Machine-learning estimates, not calculations

1. monoclinic HfO2 (P2_1/c), Lu–Mn complex (Lu_{Hf}–Mn_{i}): estimated HSE06 (remark: shallow levels aren't counted) ε(0/−) − Ev 3.69 eV
2. monoclinic ZrO2 (P2_1/c), In–N complex (In_{Zr}–N_{O}): ML-HSE06 (remark: shallow levels aren't counted) ε(+/2−) − Ev 2.14 eV